Mn4Nb2O9 in P-3c1
functional: ML-r²SCAN+U and HSE06
high-frequency dielectric constant: 4.58

KAcPdO3 in C2/m
functional: ML-r²SCAN and HSE06
high-frequency dielectric constant: 4.35

MgNiTeMoO8 in Cm
functional: ML-r²SCAN+U and HSE06
high-frequency dielectric constant: 3.87

FeB4O7 in P21/m
functional: ML-DFT-HSE06
high-frequency dielectric constant: 3.15